Estimates for ideal, clean interfaces

Within ML-predicted r²SCAN+rVV10, cubic KCl (110) deposited on orthorhombic RbO (011) is found to have a work of separation W_sep of 0.3 J m⁻².

cubic TaC (100) deposited on pyrochlore Bi₂Ru₂O₇ (100) was studied in ML-predicted r²SCAN+rVV10, where its work of separation W_sep equals 1.9 J m⁻².